Within ML-r2SCAN with HSE06 band edges, the CoGa/AlP(001) interface (remark: this method failed a lab check) is found to have a Schottky barrier height for electrons of 0.7 eV.
Within ML-r2SCAN with HSE06 band edges, the ZrB₁₂/SiGe(100) interface (remark: this method failed a lab check) is found to have a Schottky barrier height for electrons of 0.6 eV.
the Sc₃Si₅/N-terminated diamond(111) interface was studied in ML-r2SCAN with HSE06 band edges (remark: this method failed a lab check), where its Schottky barrier height for electrons equals 1.9 eV.
Within ML-r2SCAN with HSE06 band edges, the Y₂In/β-Ga₂O₃(100) interface (remark: this method failed a lab check) is found to have a Schottky barrier height for electrons of 0.1 eV.